A fitted model's guesses for possibly hypothetical materials

Formula & Method & Remark & Electron barrier [eV] \\
\hline
Ba$_{4}$Sb$_{2}$O(001) (I4/mmm) with a Na(110) (Im$\bar{3}$m) overlayer & ML-r2SCAN+rVV10 with HSE06 band edges & this method failed a lab check & -0.10 \\
Pb$_{2}$ZrTiO$_{6}$(100) (I4mm) [perovskite (110)] with a Cu$_{6}$Sn$_{5}$(100) (C2/c) overlayer & ML-r2SCAN+rVV10 with HSE06 band edges & this method failed a lab check & 0.86 \\
SiSe$_{2}$(110) (Ibam) with a HoTl(110) (Pm$\bar{3}$m) overlayer & ML-r2SCAN+rVV10 with HSE06 band edges & this method failed a lab check; 4f levels left out & 0.36 \\
Ba$_{2}$SnO$_{4}$(001) (I4/mmm) with a Pd$_{3}$B(010) (Pnma) overlayer & ML-r2SCAN+rVV10 with HSE06 band edges & this method failed a lab check & 1.74 \\
GeAsSe(001) (Pnna) with a MoP(10$\bar{1}$0) (P$\bar{6}$m2) overlayer & ML-r2SCAN+rVV10 with HSE06 band edges & this method failed a lab check & 1.15 \\
ZnS(100) (F$\bar{4}$3m) with a V$_{3}$B$_{2}$(100) (P4/mbm) overlayer & ML-r2SCAN+rVV10 with HSE06 band edges & this method failed a lab check & 1.51 \\
P63/mmc Dy(10-10) on R-3m CuGaO2(01-12) & ML-r2SCAN+rVV10 with HSE06 band edges & this method failed a lab check; 4f levels left out & 0.58 \\
P6/mmm YCo5(0001) on P63/mmc Li3As(0001) & ML-r2SCAN+rVV10 with HSE06 band edges & this method failed a lab check & -0.01 \\
TbVO$_{4}$(110) (I4$_{1}$/amd) with a Cu(111) (Fm$\bar{3}$m) overlayer & ML-r2SCAN+rVV10 with HSE06 band edges & this method failed a lab check; 4f levels left out & 0.42 \\
GeTe(111) (Fm$\bar{3}$m) with a Co$_{2}$FeAl(111) (Fm$\bar{3}$m) overlayer & ML-r2SCAN+rVV10 with HSE06 band edges & this method failed a lab check & 0.13 \\
PbTi$_{3}$O$_{7}$(100) (P2$_{1}$/m) with a Bi(01$\bar{1}$2) (R$\bar{3}$m) overlayer & ML-r2SCAN+rVV10 with HSE06 band edges & this method failed a lab check & 1.21 \\
MgS(100) (Fm$\bar{3}$m) with an Ir$_{2}$P(111) (Fm$\bar{3}$m) overlayer & ML-r2SCAN+rVV10 with HSE06 band edges & this method failed a lab check & 1.62 \\
Cmcm FeAl6(001) on I-42m Cu2ZnGeSe4(103) & ML-r2SCAN+rVV10 with HSE06 band edges & this method failed a lab check & 0.17 \\
Cmcm BaPd(010) on P21/m TiS3(001), fit 2 & ML-r2SCAN+rVV10 with HSE06 band edges & this method failed a lab check & 0.21 \\
AlGa$_{3}$N$_{4}$(010) (Cm) [wurtzite (11-20)] with a Zr$_{3}$Si(100) (P4$_{2}$/n) overlayer & ML-r2SCAN+rVV10 with HSE06 band edges & this method failed a lab check & 1.31 \\
La$_{2}$O$_{3}$(110) (Ia$\bar{3}$) with an IrO$_{2}$(110) (P4$_{2}$/mnm) overlayer & ML-r2SCAN+rVV10 with HSE06 band edges & this method failed a lab check & 3.00 \\
BiInO$_{3}$(110) (Pna2$_{1}$) with a Pd$_{2}$B(101) (Pnnm) overlayer & ML-r2SCAN+rVV10 with HSE06 band edges & this method failed a lab check & 1.96 \\
ZrGeO$_{4}$(001) (I4$_{1}$/a) with a Mn$_{2}$Au(110) (I4/mmm) overlayer & ML-r2SCAN+rVV10 with HSE06 band edges & this method failed a lab check & 1.40 \\
NaBr(100) (Fm$\bar{3}$m) with an AuSn$_{4}$(001) (Ccce) overlayer, lattice match 2 & ML-r2SCAN+rVV10 with HSE06 band edges & this method failed a lab check & 2.51 \\
Sc$_{2}$Si$_{2}$O$_{7}$(010) (C2/m) with a TiRu(100) (Pm$\bar{3}$m) overlayer & ML-r2SCAN+rVV10 with HSE06 band edges & this method failed a lab check & 1.56 \\
CaSe(100) (Fm$\bar{3}$m) with a WSi$_{2}$(001) (I4/mmm) overlayer & ML-r2SCAN+rVV10 with HSE06 band edges & this method failed a lab check & 1.15 \\
TiPtSn(100) (F$\bar{4}$3m) with a LaNi$_{2}$(110) (Fd$\bar{3}$m) overlayer & ML-r2SCAN+rVV10 with HSE06 band edges & this method failed a lab check & 0.67 \\
HfSe$_{3}$(001) (P2$_{1}$/m) with an YGe(001) (Cmcm) overlayer & ML-r2SCAN+rVV10 with HSE06 band edges & this method failed a lab check & 0.15 \\
AlN(10$\bar{1}$0) (P6$_{3}$mc) with a Ti$_{3}$AlC$_{2}$(0001) (P6$_{3}$/mmc) overlayer & ML-r2SCAN+rVV10 with HSE06 band edges & this method failed a lab check & 2.37 \\